Estimated by a model fitted to DFT

At the ML-estimated HSE06 level, interstitial N paired with the Zr_Ga substitutional defect at nearest-neighbour distance in beta-Ga2O3 (C2/m) (remark: shallow levels aren't counted) shows an energy of the +2/+1 transition above the valence band top of 1.82 eV.
At the ML-HSE06 level, N on F's site next to a vacancy of Ca in fluorite CaF2 (remark: shallow levels aren't counted) shows a -1/-2 level relative to the VBM of 4.58 eV.